# Machine-learning estimates for known or invented materials

| Compound | Symmetry | Method | Result |
|---|---|---|---|
| Os3RuO4 | P4/mmm, tetragonal | ML-DFT (r2SCAN) | spin polarisation at Fermi level -8 % |
| WGe2O4 | P42/mbc, tetragonal | ML-DFT (r2SCAN) | electron polaron mass 0.90 m_e |
| Na2ZrGe2O7 | Amm2 | ML-r2SCAN shifted to the HSE06 gap | predicted onset above band gap 0.403 eV |
| SrFeInGa2 | P4/mmm, tetragonal | ML-DFT (r2SCAN) | permittivity at 633 nm (ε2) 23.7 |
| Zn4GaIn | Amm2, orthorhombic | ML-DFT (r2SCAN) | transverse sound speed 1.55 km/s |
| Ba3La2Ga4NiPt3Rh2 | P-4m2 | ML-DFT (r2SCAN) | interband ε2 (3 eV) 10.7 |
| La5O4(TeO3)2Br3 | C2/m, monoclinic | ML-DFT (r2SCAN) | predicted least direct gap with spin-orbit coupling 3.93 eV |
| Ti2Al2Fe6SnPt | Cmc21, orthorhombic | ML-DFT (r2SCAN) | interband ε2 (1.5 eV) 28.1 |
| Na7VO6 | R3 | ML-DFT (r2SCAN) | mean phonon frequency 298 cm-1 |
| Y5NiIn4 | P4/mmm, tetragonal | ML-DFT (r2SCAN) | spin polarisation of current 2 % |
| CrZn5Ga6 | Immm, orthorhombic | ML-DFT (r2SCAN) | resistivity times mean free path along worst axis 20.5 ×10⁻¹⁶ Ω m² |
| TaCoPd2 | Amm2, orthorhombic | ML-DFT (r2SCAN) | lowest plasmon 11.9 eV |